Rough figures, taken from calculations and perturbed at random

According to approximate hybrid DFT (HSE06), C_O-Nb_Hf in m-HfO2 has an Eb (positive = bound) for C_O^{2+} + Nb_Hf^{+} → (C_O–Nb_Hf)^{3+} of 0.41 eV.

According to approximate hybrid DFT (HSE06), Sc on Si's site next to interstitial F in 4H-SiC (space group P63mc) has an Eb (positive = bound) for Sc_Si^{-} + F_i^{-} → (Sc_Si–F_i)^{2-} of 0.28 eV.

At the approximate hybrid DFT (HSE06) level, Al on Ga's site next to C on Ga's site in wurtzite GaN (space group P63mc) shows an Eb (positive = bound) for Al_Ga^{0} + C_Ga^{+} → (Al_Ga–C_Ga)^{+} of -0.27 eV.

According to approximate hybrid DFT (HSE06), La_Zr-Si_Zr in m-ZrO2 (remark: the host may rearrange around La_Zr–Si_Zr(+1)) has an Eb (positive = bound) for La_Zr^{0} + Si_Zr^{+} → (La_Zr–Si_Zr)^{+} of 0.48 eV.

At the approximate hybrid DFT (HSE06) level, N on B's site next to a vacancy of B in h-BN (space group P63/mmc) shows a (+/0) donor level above the valence band of 1.56 eV.

According to approximate hybrid DFT (HSE06), Ti on Hf's site next to interstitial H in HfZrO4 (space group Pc) (an ordered alloy) has a (2-/3-) triple acceptor level below the conduction band of 0.18 eV.

At the approximate hybrid DFT (HSE06) level, La_Hf-N_O in HfSiO4 (space group I41/amd, No. 141) shows a (-/2-) double acceptor level above the valence band of 3.07 eV.

According to approximate hybrid DFT (HSE06), O_N-V_Al in AlN (remark: v_Al can rearrange into a lower defect) has an Eb (positive = bound) for O_N^{+} + V_Al^{-} → (O_N–V_Al)^{0} of 1.88 eV.

At the approximate hybrid DFT (HSE06) level, Hf migration by the interstitial mechanism in Al2O3 (space group C2/m) (θ-phase, charge +4) (remark: The lowest form distorts the whole of the smaller supercell, so paths through it had only the larger one's lighter search; In r2SCAN a form with the displaced host atom further from the guest, or the host further rearranged, lies up to 0.3 eV below the lowest compact form) shows a migration energy barrier along the [0 1 0] direction of 1.75 eV.

At the approximate hybrid DFT (HSE06) level, C_O-Li_i in beta-Ga2O3 shows an Eb (positive = bound) for C_O^{2-} + Li_i^{+} → (C_O–Li_i)^{-} of 1.35 eV.

According to approximate hybrid DFT (HSE06), N_As-V_Ga in GaAs (remark: v_Ga can rearrange into a lower defect) has an Eb (positive = bound) for N_As^{0} + V_Ga^{-} → (N_As–V_Ga)^{-} of 0.01 eV.

According to approximate hybrid DFT (HSE06), C_i-H_i in Si has a (+/0) donor level above the valence band of 1 eV.